Estimates, from a fitted model

ML-estimated thermal conductivity [W/(m K)]:
Ba(VBi3)4 = 2.4
C4IrO4 = 5.9
O4SiSn = 20
K9Te5Tl [#167] = 0.9
Fe12P5 = 4.4
Ga2K9Se4Te5Tl3 = 0.51
CeNiSb = 2.4
AlHo4S9Sb = 0.79
K6O6Te = 1.6
Ca2MgP2 [#36] = 2.8
CdMg2N2 = 7.1
AgBr6LaRb2 = 0.35
BiLiOS = 1.4
H2S2Zn = 3.5
InS3Si = 1.6
Y3PBr4O = 1.4
GeK2Se3 = 0.9
AgGaSe5Y2 = 0.8
NbO6TiY = 2.5
La0.5Sr0.5Fe0.71Mg0.29O3 = 3.1
KNb10S16 = 3.2
IRe3S4 = 2.3
Cl10K3SmZr = 0.69